Neural-network predictions for materials that may not exist (not calculations):

With ML-r2SCAN with HSE06's shift, we obtain for amorphous Sb10In7Se78Te5 (remark: a learned potential made the glass; this method failed a lab check) an estimated E$_{Tauc}$ of 1.1 eV.

With ML-r2SCAN with HSE06's shift, we obtain for melt-quenched amorphous Zr$_{0.52}$Al$_{0.37}$Hf$_{0.11}$O$_{1.815}$ (remark: a learned potential made the glass; this method failed a lab check) an estimated E$_{Tauc}$ of 5.3 eV.

With ML-r2SCAN with HSE06's shift, we obtain for melt-quenched amorphous Ta$_{0.7}$Ti$_{0.3}$O$_{2.35}$ (remark: a learned potential made the glass; this method failed a lab check) an estimated E$_{Tauc}$ of 4.4 eV.

Calculations on melt-quenched amorphous As$_{17}$Se$_{18}$Te$_{65}$ with ML-r2SCAN with HSE06's shift (remark: a learned potential made the glass; this method failed a lab check) yield an estimated E$_{Tauc}$ of 0.7 eV.

Calculations on melt-quenched amorphous Mg$_{0.49}$Hf$_{0.44}$Si$_{0.07}$O$_{1.51}$ with ML-r2SCAN with HSE06's shift (remark: a learned potential made the glass; this method failed a lab check) yield an estimated E$_{Tauc}$ of 5.6 eV.

Calculations on melt-quenched amorphous Si$_{0.75}$P$_{0.13}$Li$_{0.12}$O$_{1.885}$ with ML-r2SCAN with HSE06's shift (remark: a learned potential made the glass; this method failed a lab check) yield an estimated E$_{Tauc}$ of 7.6 eV.

With ML-r2SCAN with HSE06's shift, we obtain for melt-quenched amorphous Ba$_{0.32}$Si$_{0.27}$La$_{0.25}$Ta$_{0.16}$O$_{1.635}$ (remark: a learned potential made the glass; this method failed a lab check) an estimated E$_{Tauc}$ of 5.4 eV.

Calculations on amorphous Ga58Ta42 oxide with ML-r2SCAN with HSE06's shift (remark: a learned potential made the glass; this method failed a lab check) yield an estimated E$_{Tauc}$ of 4.8 eV.